Predictions of a model fitted to DFT for real and hypothetical materials:

Task: estimate the ML-r2SCAN with HSE06 band edges result for Co on Mg's site in Mg5ZnO6 in C2/m (in the growth that favours it most) (remark: further charges may be stable).
Answer: formation energy for E_F in the middle of the band gap 0.30 eV

Q: What does ML-r2SCAN+rVV10 give for Pnma PtSi(101) on Pm-3n Mo3Si(110) (remark: this method failed a lab check)?
A: The work of separation per unit area is 4.51 J/m2.

Task: estimate the ML-r2SCAN, quasi-harmonic to first order result for Lu3Au3Bi4 in I-43d.
Answer: mean linear thermal expansion coefficient at 300 K from r2SCAN 15.7 ×10⁻⁶ K⁻¹

Task: estimate the ML-r2SCAN+rVV10 result for the (001) surface of YAgSeS in P21 (from the bulk band edges).
Answer: VBM depth below vacuum 5.73 eV

Q: What does ML-r2SCAN meta-GGA give for a neutral Rb vacancy in Rb4Hg2O in Fd-3m (Rb-rich)?
A: The defect formation enthalpy ΔH_f is 0.88 eV.

Task: estimate the ML-r2SCAN+rVV10 with HSE06 band edges result for I4/mcm W5Si3(101) on R-3 ZnPdF6(01-12) (remark: this method failed a lab check).
Answer: electron barrier height 0.77 eV

Task: estimate the ML-HSE06 hybrid DFT result for CaAuInAl in Cmc21.
Answer: predicted VBM–CBM gap 0.00 eV

Task: estimate the ML-HSE06 hybrid DFT result for Sr4Zn2TeRhO12 in Pbam (remark: without LO-TO splitting).
Answer: highest phonon wavenumber at q = 0 (without LO–TO splitting) 760 cm-1

Task: estimate the ML-r2SCAN+rVV10 with HSE06 band edges result for Mg4Nb2O9(0001) [P-3c1] with a CdS(110) [F-43m] overlayer.
Answer: VBO (CdS relative to Mg4Nb2O9) 1.14 eV

Q: What does ML-HSE06 + SOC give for the interface of AlAs1−xSbx (x = 0.3125) with GaAs, pseudomorphic on GaAs(110) (remark: this method failed a lab check)?
A: The CBO (GaAs relative to AlAs0.6875Sb0.3125) is 0.12 eV.

Q: What does ML-r2SCAN meta-GGA give for the (100) surface of BiF3 in Fm-3m?
A: The VBM depth below vacuum is 8.25 eV.

Q: What does ML-r2SCAN+rVV10 give for BiS2 in P21 (remark: without LO-TO splitting)?
A: The highest phonon wavenumber at q = 0 (without LO–TO splitting) is 461 cm-1.